Rough figures, taken from calculations and perturbed at random.

The approximate r2SCAN data give the relative energy (P-site substitution in the 6th InP atomic layer vs. main interfacial site) for nitrogen substituted for arsenic or phosphorus at the interface between In0.5Al0.5As and the InP(001) substrate (1.43×10¹⁴ cm⁻²) as 0.3 eV.
Estimated energy change on moving the impurity from the main interface site to the N site in the bulk of In0.25Ga0.75N for Sb substituting for N at the In0.25Ga0.75N/GaN(0001) heterointerface (2.85×10¹⁴ cm⁻²) (approximate r2SCAN): about 0.14 eV.
We consider Cl as an interstitial at the interface of In0.5Al0.5P on In0.5Ga0.5P(001) (1.55×10¹⁴ per cm²), for which the approximate r2SCAN ΔE (main interface site → interstitial site in bulk In0.5Ga0.5P) is about 0.18 eV.
For substitutional Mg on the Si site at the GaP/Si(001) interface (1.69×10¹⁴ cm⁻²), the approximate r2SCAN energy with respect to the main interfacial site when replacing Si in the silicon interior is 1.3 eV.
Estimated energy with respect to the main interfacial site when replacing Ge in the germanium interior for S substituting for Ge or Si at the Ge/Si(001) heterointerface (1.69×10¹⁴ cm⁻²) (approximate HSE06): about 0.0 eV.
The table lists the approximate r2SCAN energy change on moving the impurity from the main interface site to the P site in the bulk of In0.5Al0.5P for As substituting for P at the In0.5Al0.5P/In0.5Ga0.5P(001) heterointerface (1.55×10¹⁴ cm⁻²) as 0.08 eV.
Method: approximate r2SCAN; property: energy for As-site substitution in the seventh GaAs atomic plane with respect to the main interfacial site; structure: S in place of As at the interface of Al0.5Ga0.5As on GaAs(001) (1.56×10¹⁴ per cm²); value: 0.13 eV.
